A fitted model's guesses for materials that may not exist

[ML-r²SCAN on a learned potential's paths] VAl3 (space group P4/nbm), Al_i diffusion, path: the easiest: migration barrier = 0.72 eV
[ML-r²SCAN+U on a learned potential's paths] Na6Pd2W6O25 (space group Cmce), O_i diffusion, path: the easiest: migration barrier = 1.26 eV
[ML-r²SCAN on a learned potential's paths] Ba5Sr2Ca5O12 (space group C2/m), O vacancy diffusion, ion charge: -2, path: the easiest: migration barrier = 0.95 eV
[ML-r²SCAN on a learned potential's paths] ScCo3C (space group Pm-3m), C migration by the interstitial mechanism, path: the easiest: migration barrier = 1.43 eV
[ML-HSE06 on a learned potential's paths] ZnGa2SiSb4 (space group I-42m), Zn_i diffusion, ion charge: 3, path: the easiest: migration barrier = 0.47 eV
[ML-r²SCAN+rVV10 on a learned potential's paths] BaAl2O4 (space group C2/m), Ba vacancy diffusion, ion charge: 2, path: the easiest: migration barrier = 1.50 eV
[ML-HSE06 on a learned potential's paths] PrLaTeO6 (space group P-31c), Pr vacancy diffusion, ion charge: 3, path: the easiest: migration barrier = 2.72 eV
[ML-r²SCAN on a learned potential's paths] Cr3Si (space group Pm-3n), Cr vacancy diffusion, path: the easiest: migration barrier = 1.32 eV
[ML-r²SCAN+U on a learned potential's paths] Mg2SiO4 (space group Pnma), Mg vacancy diffusion, ion charge: 2, path: the easiest: migration barrier = 0.83 eV
[ML-HSE06 on a learned potential's paths] ordered Sn0.5Ge0.5Te (space group R3m), Sn vacancy diffusion, ion charge: 2, path: the easiest: migration barrier = 0.71 eV
[ML-r²SCAN on a learned potential's paths] CaTiO3 (space group Pnma), O vacancy diffusion, ion charge: -2, path: the easiest: migration barrier = 0.58 eV
[ML-r²SCAN on a learned potential's paths] Rh7Bi4O4 (space group C2/m), O vacancy diffusion, path: the easiest: migration barrier = 1.81 eV
[ML-r²SCAN on a learned potential's paths] PrCuSc3 (space group I4mm), Sc vacancy diffusion, path: the easiest: migration barrier = 0.54 eV
[ML-HSE06 on a learned potential's paths] Ca12Al14O33 (space group I-4), Al vacancy diffusion, ion charge: 2, path: the easiest: migration barrier = 2.28 eV
[ML-r²SCAN+rVV10 on a learned potential's paths] Na2MoS8 (space group C2), Na_i diffusion, ion charge: 3, path: the easiest: migration barrier = 0.32 eV
[ML-HSE06 on a learned potential's paths] MnO (space group Fm-3m), O migration by the vacancy mechanism, charge: -2, path: the easiest: migration barrier = 1.35 eV
[ML-HSE06 on a learned potential's paths] Pr(HF)(LaF4)2F (space group P21/m), H_i diffusion, ion charge: 1, path: the easiest: migration barrier = 0.32 eV
[ML-r²SCAN on a learned potential's paths] MnSe (space group Fm-3m), Se vacancy diffusion, path: the easiest: migration barrier = 1.44 eV
[ML-r²SCAN+U on a learned potential's paths] Nd2CoPdO6 (space group P21/c), Nd vacancy diffusion, ion charge: 3, path: the easiest: migration barrier = 2.88 eV
[ML-r²SCAN on a learned potential's paths] MoC (space group P-6m2), C vacancy diffusion, path: the easiest: migration barrier = 3.31 eV
[ML-r²SCAN on a learned potential's paths] L12 Mg3Sn, Sn vacancy diffusion, path: the easiest: migration barrier = 1.24 eV
[ML-r²SCAN+U on a learned potential's paths] Mg2ZnNiO4 (space group Cc), Zn vacancy diffusion, ion charge: 3, path: the easiest: migration barrier = 1.27 eV
[ML-r²SCAN on a learned potential's paths] Mg3GaN3 (space group P63/mmc), Mg vacancy diffusion, ion charge: 2, path: the easiest: migration barrier = 1.08 eV
[ML-HSE06 on a learned potential's paths] Sr6ScP(BrO3)6 (space group R-3), Sr migration by the vacancy mechanism, charge: 2, path: the easiest: migration barrier = 1.29 eV